Task: estimate the ML-r2SCAN+U result for a (100) slab of Mg$_3$HgV$_4$F$_{16}$ in Immm, no. 71.
Answer: VBM depth below vacuum 4.7 eV